## Ba2NbN3 (space group C2/c), interstitial Nb
ML-hybrid DFT (HSE06) results
remark: further charges may be stable
transition level above valence band (+1/0): 2.2 eV

## Sc(0001) in contact with corundum-structured Al2O3(01−12)
ML-r2SCAN+rVV10 results
remark: this method failed a lab check
work of separation: 2.2 J/m²

## La2ZrN3 (space group P63/mmc)
ML-DFT (r2SCAN) results
resistivity at 300 K: 64 μΩ cm

## Ca3Hg9N8 (space group I4/mmm, No. 139)
ML-DFT (r2SCAN) results
mean linear thermal expansion at 300 K: 17 ppm/K

## Mn-doped Ni at 800 K
ML-DFT (r2SCAN) results
free energy of segregation to grain boundaries: -0.2 eV

## NiMn6GaZr5 (space group Amm2, No. 38)
ML-DFT (r2SCAN) results
bulk modulus: 96 GPa

## BePd on 4H-SiC(000-1)
ML-DFT (r2SCAN) results
interface energy: 1.6 J/m²

## Tl2O2(PO4)(P2O7) (space group P21/c, No. 14)
ML-r2SCAN+U results
electron effective mass: 12 m_e

## RbLiTiF6 (space group P312, No. 149)
ML-DFT (r2SCAN) results
hole mass: 25 m_e

## Al2Ti3Si2O13 (space group P312, No. 149), native oxygen interstitial (O(i))
ML-hybrid DFT (HSE06) results
remark: further charges may be stable
transition level above valence band (0/-1): 2.8 eV

## C16H14N2O (space group P21/m)
ML-r2SCAN+rVV10 results
hole mass: 7 m_e

## KNaSi2 (space group I41/acd, No. 142), temperature: 300
ML-DFT (r2SCAN) results
mean lattice thermal conductivity with one isotope of each element at 300 K by the Boltzmann equation in r2SCAN: 0.6 W/(m K)